# Approximate values from a learned model

Calculations on cubic Zr4C3O (space group Pm-3m, #221) with ML-PBEsol yield a bulk modulus of 236 GPa.
With ML-r2SCAN+U, we obtain for cubic Ni4Cu3TaO12 (space group Im-3, #204) a bulk modulus of 223 GPa.
With ML-r²SCAN, we obtain for tetragonal Ca3BaOTe3 (space group P4/nmm, #129) a bulk modulus of 40.0 GPa.
With ML-r2SCAN+rVV10, we obtain for orthorhombic Bi2Pb3In2 (space group Pnnm, #58) a bulk modulus of 38.5 GPa.
With ML-r²SCAN, we obtain for monoclinic GaMn3Mg2 (space group C2, #5) a bulk modulus of 61 GPa.
Calculations on cubic Pd2NbGe3 (space group Im-3m, #229) with ML-r²SCAN yield a bulk modulus of 146 GPa.
With ML-r²SCAN, we obtain for trigonal Sr2BaAs2 (space group P-3m1, #164) a bulk modulus of 33.0 GPa.
Calculations on monoclinic OsSb2O7 (space group Pc, #7) with ML-r²SCAN yield a bulk modulus of 169 GPa.
With ML-r²SCAN, we obtain for tetragonal PbSnFe2O2 (space group P4mm, #99) a bulk modulus of 62 GPa.
With ML-r²SCAN, we obtain for MgZnGa12Rh2 (space group P21/m) a bulk modulus of 82 GPa.
Calculations on rhombohedral K3WP6O24 (space group R3, #146) with ML-r2SCAN+U yield a bulk modulus of 25.4 GPa.
With ML-r2SCAN+rVV10, we obtain for tetragonal AlLa5Te4 (space group I4/m, #87) a bulk modulus of 56 GPa.